# Output of a DFT surrogate for possibly hypothetical materials (not calculations)

* TbAg9Ge4 (#140): ML-DFT-r2SCAN lowest plasmon energy ħω_pl 11.3 eV